Estimates for ideal, clean interfaces

Formula	Theory	Remark	Work of separation per unit area [J m⁻²]
hexagonal Ti$_{2}$GaN (0001) deposited on trigonal BeF$_{2}$ (10$\bar{1}$0)	estimated r²SCAN+rVV10	this method failed a lab check: work of separation	1.51
tetragonal V$_{5}$Si$_{3}$ (110) deposited on cubic LaRh$_{2}$ (110)	estimated r²SCAN+rVV10	-	4.18
rhombohedral NiS (11$\bar{2}$0) deposited on cubic Na (100)	estimated r²SCAN+rVV10	-	1.86
cubic K (100) deposited on orthorhombic ScGe$_{2}$ (010)	estimated r²SCAN+rVV10	-	1.16
trigonal TiTe$_{2}$ (0001) deposited on orthorhombic Ta$_{5}$B$_{6}$ (010)	estimated r²SCAN+rVV10	-	1.05
cubic Rb$_{2}$O (111) deposited on tetragonal Ga$_{2}$Te$_{5}$ (100)	estimated r²SCAN+rVV10	-	0.38
Cmc21 Bi2SiO5(100) on Pnma Ca2SiO4(010)	estimated r²SCAN+rVV10	-	1.73
cubic TmIn$_{3}$ (100) deposited on hexagonal MoS$_{2}$ (0001)	estimated r²SCAN+rVV10	this method failed a lab check: work of separation	0.98